# Estimates from a network trained on simulations for possibly hypothetical materials

We ran ML-r²SCAN on amorphous Ni67Ca17P11W5 (remark: a learned potential made the glass; the modulus is about 15% above a fully relaxed glass's) and found that its Young's modulus is 86 GPa. We ran ML-r²SCAN on amorphous B46Mg27Au22Mo5 (remark: a learned potential made the glass; the modulus is about 15% above a fully relaxed glass's) and found that its Young's modulus is 104 GPa. When amorphous Ga0.64Se0.36 is calculated with ML-r2SCAN+rVV10 (remark: a learned potential made the glass), the Young's modulus is 59 GPa. We ran ML-r2SCAN+rVV10 on amorphous aluminum lutetium tantalum oxynitride (Lu/(Al+Lu+Ta) = 0.33, Ta/(Al+Lu+Ta) = 0.29, N/(N+O) = 0.19) (remark: a learned potential made the glass) and found that its Young's modulus is 130 GPa.